A fitted model's guesses for possibly hypothetical materials (not first-principles results)

Ba2Pd3SnGa4 (P-4m2, tetragonal) / ML-r2SCAN+rVV10 / intensity reflection coefficient at 633 nm 63.9 %
BaAu3As2 (C2/m) / ML-r2SCAN / intensity reflection coefficient at 633 nm 47.3 %
YPt4Sn2 (P42/mnm, tetragonal) / ML-r2SCAN / intensity reflection coefficient at 633 nm 55.7 %
Fe4Rh5Ti (P4/mmm, tetragonal) / ML-r2SCAN / intensity reflection coefficient at 633 nm 55.4 %
Pd2PtZn5 (I4/mmm, tetragonal) / ML-r2SCAN / intensity reflection coefficient at 633 nm 75.2 %
Y2Ho2Bi3P3Pd2 (C2/m, monoclinic) / ML-r2SCAN+rVV10 / intensity reflection coefficient at 633 nm 45.3 %
Co16S7 (Fmmm) / ML-r2SCAN / intensity reflection coefficient at 633 nm 55.9 %
CaY5Ga4FeAg8 (Fmmm) / ML-r2SCAN / intensity reflection coefficient at 633 nm 59.2 %
MnRh2Si (I4/mmm) / ML-r2SCAN / intensity reflection coefficient at 633 nm 54.2 %
Hf8TaTiAl2Ru4 (R-3m, rhombohedral) / ML-r2SCAN / intensity reflection coefficient at 633 nm 54.6 %
Ca2Zn5Al3 (Ibam, orthorhombic) / ML-r2SCAN / intensity reflection coefficient at 633 nm 57.4 %
Sr6Fe3BiO14 (I-4m2) / ML-r2SCAN+U / intensity reflection coefficient at 633 nm 16.1 %